Surrogate-model predictions

At the estimated r2SCAN+rVV10 level, cubic YZn(110)/cubic molybdenum(110) shows a work of separation of 3.43 J/m².

At the estimated r2SCAN+rVV10 level, monoclinic Pt₃Si(111̄)/cubic PrHg(111) shows a work of separation of 3.48 J/m².

According to estimated r2SCAN+rVV10, orthorhombic Nb₂B₃(111)/hexagonal zinc(0001) has a work of separation of 2.33 J/m².

According to estimated r2SCAN+rVV10, P63/mmc Zr(0001) on Pm-3m LaSn3(111) has a work of separation of 2.58 J/m².

At the estimated r2SCAN+rVV10 level, hexagonal Ta₂AlC(0001)/orthorhombic ZrPtGe(001) shows a work of separation of 4.45 J/m².

At the estimated r2SCAN+rVV10 level, R-3m CuRhO2(01-12) on I-42m Cu2CdSnTe4(001) shows a work of separation of 0.87 J/m².

At the estimated r2SCAN+rVV10 level, orthorhombic IrGe(001)/orthorhombic YGe₃(010) shows a work of separation of 2.75 J/m².

At the estimated r2SCAN+rVV10 level, Cmcm ScGe2(010) on P-6m2 WN(0001) shows a work of separation of 4.46 J/m².

According to estimated r2SCAN+rVV10, tetragonal NbPd₃(112)/orthorhombic neodymium gallate (110) (remark: this method failed a lab check: work of separation) has a work of separation of 2.17 J/m².

According to estimated r2SCAN+rVV10, orthorhombic titanium monosilicide (110)/cubic LuRh₂(110) has a work of separation of 4.55 J/m².

At the estimated r2SCAN+rVV10 level, hexagonal vanadium phosphide (101̄0)/cubic YPt₃(110) shows a work of separation of 3.57 J/m².

At the estimated r2SCAN+rVV10 level, orthorhombic antimony trisulfide (100)/rhombohedral bismuth ferrite (112̄0) shows a work of separation of 0.57 J/m².

At the estimated r2SCAN+rVV10 level, hexagonal palladium monotelluride (101̄0)/hexagonal yttrium disilicide (112̄0) shows a work of separation of 0.76 J/m².

According to estimated r2SCAN+rVV10, Fm-3m Co2FeAl(110) on P63/mmc Er(10-10) has a work of separation of 3.41 J/m².

According to estimated r2SCAN+rVV10, cubic molybdenum(110)/orthorhombic platinum silicide (100) has a work of separation of 4.12 J/m².

At the estimated r2SCAN+rVV10 level, rhombohedral Ca₂Pt₃O₈(0001)/rhombohedral gallium fluoride (011̄2) shows a work of separation of 0.72 J/m².

According to estimated r2SCAN+rVV10, cubic sodium(111)/tetragonal zirconium dihydride (101) has a work of separation of 0.72 J/m².

At the estimated r2SCAN+rVV10 level, I4/mmm WSi2(110) on Fm-3m Na2O(110) (remark: this method failed a lab check: work of separation) shows a work of separation of 1.53 J/m².

According to estimated r2SCAN+rVV10, cubic TbHg(100)/hexagonal Nb₂AlC(0001) has a work of separation of 3.32 J/m².

According to estimated r2SCAN+rVV10, P-31c Ti6O(0001) on P63/mmc Pt2B(0001) has a work of separation of 5.93 J/m².

According to estimated r2SCAN+rVV10, nickel(111) bonded to Sr-terminated orthorhombic perovskite-type strontium hafnate (010) (remark: this method failed a lab check: a work of adhesion's change between two substrates) has a work of separation of 1.33 J/m².

According to estimated r2SCAN+rVV10, cubic molybdenum(111)/cubic Ba₃SnO(100) has a work of separation of 2.11 J/m².

According to estimated r2SCAN+rVV10, rhombohedral magnesium titanate (0001)/trigonal GST(0001) has a work of separation of 0.4 J/m².

According to estimated r2SCAN+rVV10, cubic CoGa(110)/cubic TmMg(110) has a work of separation of 3.04 J/m².

At the estimated r2SCAN+rVV10 level, cubic cobalt aluminide (110)/hexagonal AuSn(101̄1) shows a work of separation of 2.55 J/m².

According to estimated r2SCAN+rVV10, nickel(111) bonded to Si-terminated W5Si3-type pentatungsten trisilicide (110) (remark: this method has passed no lab check, and failed one on pairs that react) has a work of separation of 4.35 J/m².

According to estimated r2SCAN+rVV10, tetragonal NbBO₄(110)/tetragonal barium titanate (210) has a work of separation of 1.11 J/m².

At the estimated r2SCAN+rVV10 level, cubic palladium(100)/hexagonal molybdenum monocarbide (112̄0) shows a work of separation of 4.6 J/m².

At the estimated r2SCAN+rVV10 level, magnesium(0001) bonded to rock salt-type hafnium nitride (001) (remark: this method has passed no lab check, and failed one on pairs that react) shows a work of separation of 1.41 J/m².

At the estimated r2SCAN+rVV10 level, cubic Ir₃Ge₇(110)/cubic carbon(110) (remark: this method failed a lab check: work of separation) shows a work of separation of 3.17 J/m².

According to estimated r2SCAN+rVV10, hexagonal Ta₂AlC(0001)/cubic zirconium dodecaboride (100) has a work of separation of 5.07 J/m².

At the estimated r2SCAN+rVV10 level, gold(001) bonded to titanium disilicide (111) (C54 type) (remark: this method has passed no lab check, and failed one on pairs that react) shows a work of separation of 2.29 J/m².